Estimates from a network trained on simulations for possibly hypothetical materials (not first-principles results)

When Be7VGe7Te2S14 in C2/m is calculated with ML-HSE06, on the structure from r²SCAN+rVV10, the ε_∞ (HSE06) is 7.37.
We ran ML-r²SCAN on MgGaAlGeN4 in Pc and found that its electronic contribution to the dielectric constant from r2SCAN is 4.72.
When AlBa3N3 in P-1, triclinic is calculated with ML-HSE, the optical dielectric constant is 6.02.
When Al2BaO8Pb2 in P2_12_12_1, orthorhombic is calculated with ML-r²SCAN, the optical dielectric constant is 4.09.
When Ba2AgP2Se10O4 in P21 is calculated with ML-r²SCAN and HSE06, the optical dielectric constant is 5.49.
When beryllium diphosphide in P1, triclinic is calculated with ML-HSE, the optical dielectric constant is 8.4.
We ran ML-r²SCAN on B2CdO3Se in P2_1, monoclinic and found that its electronic contribution to the dielectric constant from r2SCAN is 4.07.
When ordered Sr0.5Ca0.5LiP in P-3m1, trigonal is calculated with ML-r²SCAN, the optical dielectric constant is 7.18.
We ran ML-HSE on Ag3CrH6Mn3O14Zn2 in R-3c, rhombohedral and found that its optical dielectric constant is 4.56.
We ran ML-r²SCAN on OSc2Se2 in C2/m, monoclinic and found that its electronic contribution to the dielectric constant from r2SCAN is 7.21.
When Ce3N28ReSi17 in Pm, monoclinic is calculated with ML-HSE, the optical dielectric constant is 4.90.
When B2Ba3F24Lu4 in P-6m2, hexagonal is calculated with ML-HSE, the optical dielectric constant is 2.25.
When AgH4LiRb2 in Cm, monoclinic is calculated with ML-r²SCAN, the electronic contribution to the dielectric constant from r2SCAN is 3.16.
We ran ML-r²SCAN on BO20P5Pb6 in P4/mmm, tetragonal and found that its electronic contribution to the dielectric constant from r2SCAN is 3.69.
We ran ML-r²SCAN+U and HSE06 on NaV3O8 in C2/m and found that its optical dielectric constant is 4.22.
When manganese difluoride in Pa-3, cubic is calculated with ML-HSE, the optical dielectric constant is 2.43.
When Ba2F7In in Pna2_1, orthorhombic is calculated with ML-HSE, the optical dielectric constant is 2.33.
When As5CuHgSi3 in P1, triclinic is calculated with ML-r²SCAN, the electronic contribution to the dielectric constant from r2SCAN is 15.7.
When LaWO4 in P4/nbm is calculated with ML-r²SCAN+U and HSE06, the optical dielectric constant is 4.58.
We ran ML-HSE on Sr2BC3O5N3 in R3 and found that its optical dielectric constant is 2.91.
We ran ML-HSE on clinopyroxene Ge2MnO6Sr and found that its optical dielectric constant is 3.29.
We ran ML-HSE on C26H18Br2N2Ni in P-1, triclinic and found that its optical dielectric constant is 3.27.
We ran ML-HSE on CaF4Fe in I4/mcm, tetragonal and found that its optical dielectric constant is 2.27.
When Cs3GaH9Zn2 in C2, monoclinic is calculated with ML-r²SCAN, the electronic contribution to the dielectric constant from r2SCAN is 3.10.